Estimated by a model fitted to DFT

At the estimated r²SCAN level, vanadium migration by the interstitial mechanism in Ge (Fd-3m) (diamond-cubic, charge 0) shows a migration barrier of 1.08 eV.
According to ML-HSE06, the C_O-V_In pair in bixbyite In2O3 (Ia-3) has a binding energy, neutral complex from neutral partners of 6.47 eV.
According to ML-predicted HSE06, interstitial Pt, q = +2 in Si (Fd-3m) (diamond-cubic) has a rate-limiting migration barrier of 0.78 eV.
According to ML-HSE06, a vacancy on the O sublattice directly beside substitutional Cu on the Hf site in baddeleyite-type HfO2 (remark: shallow levels aren't counted) has a transition level below conduction band (-1/-3) of 1.06 eV.
At the ML-estimated HSE06 level, a complex of beryllium at a tungsten site and a potassium atom at an interstitial site in bulk 2H-WS2 shows a fixed-charge binding energy for Be_W(-2) + K_i(+1) → Be_W–K_i(-1) of 1.33 eV.
According to ML-HSE06, the Si_In-O_i pair in InGaZnO4 (P2/m) (an ordered alloy) (remark: shallow levels aren't counted) has a (+1/-1) level measured from the valence band maximum of 2.4 eV.
According to ML-HSE06, Cu atom at an interstitial site [+2] in θ-Al2O3 has a kinetic barrier to long-range diffusion of 0.5 eV.
At the estimated HSE06 level, a vacancy of Hf next to interstitial Cu in HfSiO4 (I41/amd) (remark: shallow levels aren't counted) shows an energy of the -1/-2 transition above the valence band top of 1.99 eV.
At the ML-estimated HSE06 level, the As interstitial, q = -1 in YOF (R-3m) (rhombohedral) shows a long-range migration barrier of 1.14 eV.
According to ML-estimated HSE06, a fluorine atom occupying a nitrogen site next to interstitial carbon in wurtzite GaN (P63mc) has an association energy for F_N(0) + C_i(0) → F_N–C_i(0) of 2.46 eV.
At the ML-predicted HSE06 level, a Zn_Ga substitution paired with interstitial carbon in zinc-blende GaAs shows a binding energy in the neutral charge state of 0.92 eV.
According to ML-estimated HSE06, an interstitial Cr atom and one Cd atom in place of a host Ga atom on neighbouring sites in monoclinic Ga2O3 has a complex binding energy with E_F at mid-gap of 1.14 eV.